Learned estimates of DFT results for possibly hypothetical materials (not simulated directly).

| Crystal | Space group | Functional | Direct absorption at 589 nm [per μm] |
|---|---|---|---|
| CdSrP4O12 | No. 14 | ML-r2SCAN shifted to the HSE06 gap | 0.0 |
| Ni5SnF12 (nickel tin fluoride) | No. 109 | ML-r2SCAN+U shifted to the HSE06 gap | 0.0 |
| KTl3Br4 (potassium thallium bromide) | No. 65 | ML-r2SCAN shifted to the HSE06 gap + spin-orbit coupling | 0.0 |
| C20H15F2NO | No. 2 | ML-r2SCAN+rVV10 shifted to the HSE06 gap | 0.0 |